Surrogate-model predictions for possibly hypothetical materials (not first-principles results):

orthorhombic Co₃Si₇Sn₁₃Bi₂₁ (Pbam) by ML-r2SCAN meta-GGA => plasma frequency 2.24 eV
Ga impurity in Ir at T = 600 K by ML-r2SCAN meta-GGA => free energy of segregation to grain boundaries -0.43 eV
Rb6Br2Cl2O (Pc) by ML-r2SCAN meta-GGA => estimated band gap 1.95 eV
triclinic AgCrZrTe₄ (P1) by ML-r2SCAN meta-GGA => estimated band gap 0.09 eV
film of Pd (111) on LiAlO₂ (100) by ML-r²SCAN+rVV10 (remark: this method failed a lab check) => work of separation 0.72 J/m²
tetragonal BaBi₄O₇ (P4₃2₁2), (102) slab, from the bulk band edges by ML-HSE06 hybrid DFT => ionization energy 5.42 eV
GeMnTe3 (R-3) by ML-r²SCAN+rVV10 => shear modulus 12.8 GPa
Sn (101)/CuAu (001) by ML-r²SCAN+rVV10 (remark: this method failed a lab check) => work of separation 2.49 J/m²
Cu2ScInO4 (P-3m1) by ML-r2SCAN meta-GGA => static dielectric constant 10.0
tetragonal Rb₃Tl₂Cl₃F₂ (I4/mmm) by ML-r²SCAN+rVV10 => hole mass 1.60 m_e
hexagonal InN (indium mononitride) (P6₃mc), In-on-N antisite (InN) by ML-r²SCAN+rVV10 with HSE06 band edges (remark: further charges may be stable) => transition level above valence band (+1/0) 0.60 eV
trigonal CsCuTc₂O₈ (P3̄), (0001) slab, from the bulk band edges by ML-HSE06 hybrid DFT => ionization energy 5.09 eV
TbZn (110)/WSe₂ (0001) by ML-r²SCAN+rVV10 with HSE06 band edges (remark: this method failed a lab check; 4f levels left out) => electron barrier 0.43 eV
In3GaO6 (Ia-3) by ML-r²SCAN+rVV10 => estimated band gap 1.78 eV
rhombohedral Pt₅Zn₃ (R3̄m), (022̄1) slab by ML-RPBE => adsorption energy of H by RPBE -0.44 eV
orthorhombic ScAlO₃ (scandium orthoaluminate) (Pnma), Zr at the Sc position (ZrSc) by ML-HSE06 hybrid DFT (remark: further charges may be stable) => transition level above valence band (0/-1) 6.30 eV